Machine-learning estimates, not calculations

Task: estimate the estimated HSE06 hybrid DFT result for a pair made of a Mg-on-Al substitution and a Fe-on-Al substitution in alpha-Al2O3.
Answer: pairing energy for neutral pair from neutral constituents (positive means attraction) 1.1 eV

Task: estimate the estimated HSE06 hybrid DFT result for a pair made of a W-on-La substitution and a P-on-La substitution in hexagonal La2O3 (space group #164) (remark: shallow levels aren't counted).
Answer: (3+/1+) CTL above the VBM 3.56 eV